Estimates, from a fitted model

ML-estimated Debye temperature [kelvin]:
SrY<sub>2</sub>NiO<sub>5</sub> = 420
KCu<sub>3</sub>Ru<sub>4</sub>O<sub>12</sub> = 510
Nb<sub>2</sub>GeAl<sub>3</sub>NiRu<sub>2</sub> = 376
AgAuFe2 = 250
KSc(TeS4)2 = 206
Pr<sub>2</sub>F<sub>3</sub>Si<sub>5</sub> = 391
Dy<sub>2</sub>Re<sub>3</sub>B<sub>5</sub> = 428
SrMn<sub>2</sub>N<sub>2</sub> = 418
BaSP = 245
Nb<sub>2</sub>SiCd<sub>2</sub>O<sub>9</sub> = 417
ScRh<sub>3</sub>N = 383
Co<sub>5</sub>Si<sub>3</sub> (#140) = 523
LiSe<sub>2</sub> = 247
Ba2NiTe0.34W0.66O6 = 392
BaZnS<sub>2</sub> = 280
Nd0.72Dy0.28 = 161